The (001) facet of EuFe2GeSi (I4mm) was studied in ML-RPBE, where its carbon adsorption energy calculated with the RPBE functional equals 2.92 eV. Sc8Ge3AsTe4 (R-3m) was studied in ML-r2SCAN, where its E_f equals -1.29 eV/atom. Within ML-HSE06 with spin–orbit coupling, In0.0625Al0.9375P/Si0.21875Ge0.65625Sn0.125 on GaP(001) (remark: this method failed a lab check) is found to have a valence band step from Si0.21875Ge0.65625Sn0.125 to In0.0625Al0.9375P of -1.89 eV. Within ML-r2SCAN, Ba3Mg4Au4 (I-43m) is found to have a predicted band gap of 0.00 eV. A neutral N vacancy defect (Vac_N) in MgAgZr2N4 (Imma) (nitrogen chemical potential at its upper limit) was studied in ML-r2SCAN, where its energy of formation equals -0.38 eV. Within ML-r2SCAN, V2CdS4 (C2/m) (remark: without LO-TO splitting) is found to have an ω_max(Γ) of 381 cm^-1. Within ML-r2SCAN, the (010) facet of Nb2InB3 (Cmcm) is found to have a surface energy of 0.56 J m-2. The (001) facet of FeInF5 (Immm) (from the bulk band edges) was studied in ML-HSE06, where its ionisation energy equals 7.01 eV. Within ML-r2SCAN, the (001) facet of arsenic pentaselenide (Pccn) is found to have an ionisation energy of 5.63 eV. Within ML-r2SCAN with HSE06's shift, amorphous 66.2ZrO2·25Ta2O5·8.8HfO2 (remark: a learned potential made the glass; this method failed a lab check) is found to have a predicted optical band gap Eg from the Tauc plot of 4.83 eV. Within ML-r2SCAN with HSE06's shift, a-Si0.77Ca0.09B0.08Zr0.06O1.034N0.557 (remark: a learned potential made the glass; this method failed a lab check) is found to have a predicted optical band gap Eg from the Tauc plot of 4.38 eV. Na2Si(SeO4)2·2H2O (P-1) was studied in ML-HSE06, where its high-frequency dielectric constant equals 2.54. Within ML-r2SCAN+rVV10, the (001) surface of HgMg3Te4 (P-4m2) (from the bulk band edges) is found to have an ionisation energy of 5.70 eV. AlN/InGaN (18.75% In) on a (0001) HgO substrate was studied in ML-HSE06 with spin–orbit coupling (remark: this method failed a lab check), where its valence band step from In0.1875Ga0.8125N to AlN equals -0.50 eV. Within ML-r2SCAN+rVV10 with HSE06 band edges, S on P's site in Sr3P4 (Fdd2) (remark: further charges may be stable) is found to have a charge-state transition level (+/0) referenced to the VBM of 0.57 eV. Within ML-HSE06, Cu on Zn's site in Zn2Te3O8 (C2/c) (remark: further charges may be stable) is found to have a charge-state transition level (0/−) referenced to the VBM of 2.89 eV.